Rough figures, taken from calculations and perturbed at random

Crystal & Case & Functional & Remark & Result \\
\hline
corundum (Al2O3) & Ga substituting for Al paired with substitutional Mg on the Al sublattice & approximate HSE06 & - & binding energy of the pair in charge state +1 0.27 eV \\
wurtzite ZnO & Si on Zn's site next to a vacancy of O & approximate HSE06 & Si_Zn–v_O(+4) may not be converged & complex binding energy with E_F at mid-gap -1.81 eV \\